Neither calculated nor measured, every value below is a machine-learned model's estimate of what the named method would find. Some random noise has been added.

The estimated r²SCAN result for the dopant segregation energy (best interface site relative to the semiconductor interior, negative if the interface is preferred) of an extra H atom between lattice sites sitting between the Tl (hcp) film and the Si(001) surface (remark: an idealized interface) is -1.8 eV.
In the estimated r²SCAN description of the Mo/Si(001) interface with a substitutional C atom (remark: an idealized interface), the segregation energy (minimum dopant energy over interface sites minus its energy within the semiconductor) is -0.1 eV.
Applied to an interstitial S atom located at the Si(001)/YRh2 boundary (remark: an idealized interface), estimated r²SCAN gives the best-site segregation energy as about -1.8 eV.
As for B substituting for Ge at the interface that Ge(001) forms with Hf2Cu (remark: an idealized interface), the segregation energy with estimated r²SCAN comes out at about -1.47 eV.
Next is a substitutional Ge atom where Mo3Ge meets Si(110) (remark: an idealized interface), where estimated r²SCAN puts the segregation energy (dopant energy at the best interface site minus that inside the semiconductor) at -0.2 eV.
For reference, the estimated r²SCAN bulk-to-interface transfer energy (dopant energy at the best interface site minus that in the semiconductor) for Zr at an interstitial site at the Si(110) face beneath a layer of Ti2AlN (remark: an idealized interface) is -2.8 eV.
Within the estimated r²SCAN approximation, the dopant segregation energy (positive if the dopant prefers the semiconductor interior to every interface site) for an interface between Mo3Ge and Si(111) containing In substituting for Si (remark: an idealized interface) takes the value about -1.5 eV.
Applied to the Sn_Si substitutional defect at the junction of Ni3Ge (Cu3Au type) and Si(110) (remark: an idealized interface), estimated r²SCAN gives the interfacial segregation energy (energy at the preferred interface site, taking the semiconductor interior as zero) as about -0.7 eV.
For the Y/SiGe(001) heterointerface hosting Pd at an interstitial site (remark: an idealized interface), we find the estimated r²SCAN solute segregation energy (energy with the dopant at its preferred interface site less that with it in the semiconductor) to be -2.38 eV.
The segregation energy per atom (most stable interface position minus a position inside the semiconductor) that estimated r²SCAN assigns to a substitutional Se atom at the interface of TiAl (L10) on Si(110) (remark: an idealized interface) is -3.3 eV.
With exchange and correlation described by estimated r²SCAN, the best-site segregation energy for Sc at an interstitial site at an interface site in the Y0.8Ta0.2O1.7/SiGe3(001) stack (remark: an idealized interface; a learned potential made the glass) is -4.20 eV.
Our estimated r²SCAN estimate of the best-site segregation energy (interface minus semiconductor interior) for the Mn interstitial at the boundary between Si(001) and a film of BaSi6 (remark: an idealized interface) is -0.53 eV.
The table lists the estimated r²SCAN solute segregation energy (energy with the dopant at its preferred interface site less that with it in the semiconductor) for a single S atom replacing Si in the interfacial region of C49-TiSi2 (C49)/SiGe(001) (remark: an idealized interface) as about -3.7 eV.
The short answer is that the estimated r²SCAN segregation energy per dopant atom for Cu at an interstitial site at the Sr5Ge3/Si(110) interface (remark: an idealized interface) is -1.7 eV.
The segregation energy (final minus initial energy as the dopant leaves the semiconductor interior for the best interface site) that estimated r²SCAN assigns to a single Be atom replacing Si at the buried interface of Au3Cu (relaxed from COD 1510492)-covered Si(001) (remark: an idealized interface) is about -1.64 eV.
